Surrogate-model predictions

crystal & functional & remark & ideal work of separation [J/m²] \\
\hline
R-3m Bi4Se3(0001) on P6/mmm BaAg5(0001) & ML-predicted r2SCAN+rVV10 & - & 1.06 \\
rhombohedral SrSn₂As₂(0001) deposited on orthorhombic Ag₂BaSnSe₄(010) & ML-predicted r2SCAN+rVV10 & this method failed a lab check: work of separation & 0.38 \\
tetragonal CuInS₂(110) deposited on monoclinic HfSe₃(001) & ML-predicted r2SCAN+rVV10 & - & 0.42 \\
cubic CaF₂(111) deposited on orthorhombic SrCaSi(100) & ML-predicted r2SCAN+rVV10 & - & 0.48 \\